crystal  space group  theory  resistivity times mean free path [×10⁻¹⁶ Ω m²]
Ba12Zn5In  Immm  ML-DFT-r2SCAN  57.1